Machine-learning estimates, not calculations

| Compound | Method | Remark | Work of separation (WoS) [J/m^2] |
|---|---|---|---|
| cubic PrMg2(110)/tetragonal Ba2Nb5O9(001) interface | surrogate r²SCAN+rVV10 | - | 1.91 |
| trigonal SrZn2As2(0001)/trigonal Er2O2Se(0001) interface | surrogate r²SCAN+rVV10 | - | 0.83 |
| tetragonal Hf5Te4(100)/tetragonal Zr3Ge(100) interface | surrogate r²SCAN+rVV10 | - | 1.69 |
| tetragonal Ti4O5(101)/cubic Au(111) interface | surrogate r²SCAN+rVV10 | - | 2.96 |
| I4/mmm Pr2O2Te(103) on F-43m AlAs(110) | surrogate r²SCAN+rVV10 | - | 0.89 |
| P42/mnm GeO2(100) on P63/mmc SrCuAs(10-12) | surrogate r²SCAN+rVV10 | - | 1.16 |
| tetragonal Mo2N(101)/hexagonal NbAu2(10-11) interface | surrogate r²SCAN+rVV10 | - | 4.08 |
| Pm-3m FeCo(110) on R-3m RbPrSe2(10-14) | surrogate r²SCAN+rVV10 | this method failed a lab check: work of separation | 1.39 |